Approximate values from a learned model for real and hypothetical materials (not calculations)

With ML-r²SCAN, we obtain for Ti2TaSb (P4/mmm) an imaginary dielectric function ε_2 (interband only) at 0.75 eV of 36.3.

Calculations on CaPdPt2 (R-3m, no. 166) with ML-r²SCAN yield an imaginary dielectric function ε_2 (interband only) at 0.75 eV of 54.

With ML-r²SCAN, we obtain for Zr6SnSi2 (Pnnm) an imaginary dielectric function ε_2 (interband only) at 0.75 eV of 40.7.

Calculations on Yb2V3Ru (P1, no. 1) with ML-r²SCAN yield an imaginary dielectric function ε_2 (interband only) at 0.75 eV of 59.

With ML-r²SCAN, we obtain for MgSc3Al8 (P3m1, no. 156) an imaginary dielectric function ε_2 (interband only) at 0.75 eV of 59.

Calculations on WNiPt2 (Pmmm, no. 47) with ML-r²SCAN yield an imaginary dielectric function ε_2 (interband only) at 0.75 eV of 44.2.

With ML-r²SCAN, we obtain for Th6SiBi (Pm-3, no. 200) an imaginary dielectric function ε_2 (interband only) at 0.75 eV of 72.

With ML-r²SCAN, we obtain for Ba24Sn3Rh4Au2 (Pbca, no. 61) an imaginary dielectric function ε_2 (interband only) at 0.75 eV of 26.6.